Estimated by a model fitted to DFT

tetragonal Nb5Si3(110) on a cubic ScNiSb(110) substrate by ML-predicted r²SCAN+rVV10 (remark: this method failed a lab check: work of separation) → W_sep 2.8 J m⁻²